Estimates for ideal, clean interfaces

HfGeTe4(010) covered by SrTa2O6(001) was studied in ML-estimated r2SCAN+rVV10, where its work of separation equals 0.45 J/m².
Pm-3m LaMg(111) on F-43m ZnS(110) was studied in ML-estimated r2SCAN+rVV10 (remark: this method failed a lab check: work of separation), where its work of separation equals 1.53 J/m².
Within ML-estimated r2SCAN+rVV10, Pm-3m AuZn(100) on Pnma CuSbS2(001) (remark: this method failed a lab check: work of separation) is found to have a work of separation of 1.16 J/m².
Within ML-estimated r2SCAN+rVV10, CuGaTe2(110) covered by Cu2HgSiTe4(110) is found to have a work of separation of 0.68 J/m².
HfH2(112) covered by W2C(010) was studied in ML-estimated r2SCAN+rVV10, where its work of separation equals 3.55 J/m².
Within ML-estimated r2SCAN+rVV10, KYS2(10-14) covered by Dy(10-10) (remark: this method failed a lab check: work of separation) is found to have a work of separation of 0.94 J/m².
Within ML-estimated r2SCAN+rVV10, P63mc PbI2(0001) on Fm-3m RbF(100) is found to have a work of separation of 0.16 J/m².
P63/mmc Ti3SiC2(10-12) on Fm-3m Pt(100) was studied in ML-estimated r2SCAN+rVV10, where its work of separation equals 4.78 J/m².
PrCd(110) covered by Sb(0001) was studied in ML-estimated r2SCAN+rVV10, where its work of separation equals 1.2 J/m².
Pm-3m YPt3(111) on Pm-3m TbHg(110) was studied in ML-estimated r2SCAN+rVV10, where its work of separation equals 3.03 J/m².
Within ML-estimated r2SCAN+rVV10, ZrGe(001) covered by Ti3SiC2(0001) is found to have a work of separation of 3.51 J/m².
PtSe2(0001) covered by Cu(110) was studied in ML-estimated r2SCAN+rVV10, where its work of separation equals 1.35 J/m².
TaIrTe4(001) covered by Sb(01-15) was studied in ML-estimated r2SCAN+rVV10, where its work of separation equals 0.26 J/m².
the CuZn(110)/YB-terminated YB2(11−21) (aluminium diboride structure) interface was studied in ML-estimated r2SCAN+rVV10 (remark: this method has passed no lab check, and failed one on pairs that react), where its work of separation equals 2.63 J/m².
Within ML-estimated r2SCAN+rVV10, InP(111)A covered by Li2S(111) is found to have a work of separation of 0.79 J/m².
GaO2H(100) covered by TaN(11-20) [P-62m] was studied in ML-estimated r2SCAN+rVV10 (remark: this method failed a lab check: work of separation), where its work of separation equals 1.64 J/m².
Within ML-estimated r2SCAN+rVV10, MgIn2S4(100) covered by SiO2(001) [I-42d] is found to have a work of separation of 1.42 J/m².
BiSe2(100) covered by CoSi(110) was studied in ML-estimated r2SCAN+rVV10 (remark: this method failed a lab check: work of separation), where its work of separation equals 1.3 J/m².
Within ML-estimated r2SCAN+rVV10, TaGe2(10-11) covered by Ti6Ge5(010) is found to have a work of separation of 3.21 J/m².
AgLaOS(102) covered by ZnGa2Te4(100) was studied in ML-estimated r2SCAN+rVV10, where its work of separation equals 0.39 J/m².
PdSi(101) covered by Nb(100) was studied in ML-estimated r2SCAN+rVV10, where its work of separation equals 4.05 J/m².
Pnma Ir2Si(001) on P4/mmm TaRu(101) was studied in ML-estimated r2SCAN+rVV10, where its work of separation equals 4.76 J/m².
Within ML-estimated r2SCAN+rVV10, Ag2BaGeS4(100) covered by ZrRu(111) (remark: this method failed a lab check: work of separation) is found to have a work of separation of 2.46 J/m².
Mg2SiO4(101) covered by MgGeAs2(100) was studied in ML-estimated r2SCAN+rVV10, where its work of separation equals 1.59 J/m².